Surrogate-model predictions

[estimated DFT-HSE06] bixbyite In2O3, Sn_In–Li_i: E_bind (energy released on pairing) for neutral pair from neutral constituents = -0.35 eV
[ML-DFT-r2SCAN] Au, molybdenum–vacancy pair moving on the gold sublattice: migration barrier = 1.1 eV
[ML-estimated DFT-HSE06] cubic Sc2O3 (space group Ia-3), Al on Sc's site next to a vacancy of O (remark: shallow levels aren't counted): trap level Et − Ev (+1/0) = 4.39 eV
[ML-DFT-HSE06] ZnSe, Br_i migration, charge state -1: migration barrier = 0.82 eV
[estimated DFT-r2SCAN] zircon-type ZrSiO4, La_i migration, charge state +3: migration barrier = 1.58 eV
[ML-estimated DFT-HSE06] CdTe, B_Cd–Co_i: E_bind (energy released on pairing) for B_Cd^{+1} + Co_i^{+2} → (B_Cd–Co_i)^{+3} = -0.42 eV
[estimated DFT-HSE06] monoclinic ZrO2 (space group #14), B_Zr–La_Zr: E_bind (energy released on pairing) for B_Zr^{+2} + La_Zr^{0} → (B_Zr–La_Zr)^{+2} = 1.54 eV
[ML-predicted DFT-HSE06] α-Al2O3, Cd_Al–Y_Al: E_bind (energy released on pairing) for Cd_Al^{+1} + Y_Al^{+1} → (Cd_Al–Y_Al)^{+2} = 0.06 eV
[estimated DFT-HSE06] GaAs, Be_i–Li_i: E_bind (energy released on pairing) for Be_i^{+2} + Li_i^{+1} → (Be_i–Li_i)^{+3} = -0.57 eV
[ML-predicted DFT-HSE06] ceria (CeO2) (space group #225), Ga_Ce–P_O: E_bind (energy released on pairing) for Ga_Ce^{-1} + P_O^{-1} → (Ga_Ce–P_O)^{-2} = 1.36 eV
[ML-estimated DFT-HSE06] tetragonal rutile SnO2, Mg_Sn–H_i (remark: shallow levels aren't counted): trap level Et − Ev (+1/0) = 0.65 eV
[surrogate DFT-HSE06] MgO, Li_Mg–Cr_i (remark: shallow levels aren't counted): trap level Et − Ev (+2/+1) = 2.27 eV
[estimated DFT-HSE06] 2H-WS2 (space group #194), Nb_W–Zn_W: E_bind (energy released on pairing) for Nb_W^{-1} + Zn_W^{-1} → (Nb_W–Zn_W)^{-2} = -0.34 eV
[surrogate DFT-HSE06] monoclinic Ga2O3, Al_Ga–La_Ga: E_bind (energy released on pairing) for neutral pair from neutral constituents = 0.06 eV
[ML-estimated DFT-HSE06] zinc-blende SiGe, Va_Ge–Fe_i, ordered alloy phase (remark: shallow levels aren't counted): trap depth Ec − Et (-1/-2) = 0.4 eV
[ML-predicted DFT-HSE06] Ge, B_Ge–F_Ge: E_bind (energy released on pairing) for B_Ge^{-1} + F_Ge^{+2} → (B_Ge–F_Ge)^{+1} = 0.69 eV
[ML-DFT-HSE06] zinc-blende SiC, In_C–Ni_i: E_bind (energy released on pairing) for In_C^{0} + Ni_i^{0} → (In_C–Ni_i)^{0} = 0.94 eV
[estimated DFT-HSE06] Si3N4 (space group P63/m), As migration by the interstitial mechanism, β-phase, charge +3: migration barrier = 0.28 eV
[ML-DFT-HSE06] AlN, Sc_Al–Mn_i: E_bind (energy released on pairing) for Sc_Al^{0} + Mn_i^{+2} → (Sc_Al–Mn_i)^{+2} = 0.29 eV
[estimated DFT-HSE06] monoclinic HfO2 (space group P21/c), Br on O's site next to La on Hf's site: E_bind (energy released on pairing) for Fermi energy at the conduction band edge = 0.45 eV
[surrogate DFT-HSE06] cubic Y2O3 (space group #206), As_O–Ta_Y (remark: shallow levels aren't counted): trap level Et − Ev (+2/+1) = 2.04 eV
[ML-DFT-HSE06] InGaZnO4 (space group #10), Sn_In–Zn_i, ordered alloy phase: E_bind (energy released on pairing) for neutral pair from neutral constituents = 0.14 eV
[estimated DFT-HSE06] C (space group #227), Fe_i–O_i: E_bind (energy released on pairing) for Fe_i^{+1} + O_i^{-2} → (Fe_i–O_i)^{-1} = 4.03 eV
[ML-DFT-HSE06] alpha-CaF2, Mg_Ca–O_F: E_bind (energy released on pairing) for Mg_Ca^{0} + O_F^{+1} → (Mg_Ca–O_F)^{+1} = 0.46 eV
[ML-estimated DFT-r2SCAN] zinc-blende BAs, Te_i migration, charge state 0: migration barrier = 1.64 eV
[surrogate DFT-HSE06] h-BN (space group P63/mmc), Ti on B's site next to Zn on B's site (remark: shallow levels aren't counted): trap level Et − Ev (-1/-2) = 5.35 eV
[ML-DFT-r2SCAN] cuprite Cu2O, Sn_i migration, charge state +4: migration barrier = 1.12 eV
[surrogate DFT-r2SCAN] α-quartz GeO2, Sr_i migration, charge state +2: migration barrier = 0.38 eV
[ML-estimated DFT-HSE06] Si, C_Si–Nb_Si: E_bind (energy released on pairing) for C_Si^{0} + Nb_Si^{+1} → (C_Si–Nb_Si)^{+1} = 0.15 eV
[ML-estimated DFT-HSE06] low quartz (SiO2), Li_i–Li_i: E_bind (energy released on pairing) for Li_i^{-1} + Li_i^{+1} → (Li_i–Li_i)^{0} = 2.42 eV
[ML-estimated DFT-HSE06] tetragonal SrTiO3, In_Ti–Fe_i: E_bind (energy released on pairing) for neutral pair from neutral constituents = 3.02 eV
[ML-estimated DFT-r2SCAN] TiN, silicon–vacancy pair moving on the nitrogen sublattice: migration barrier = 4.03 eV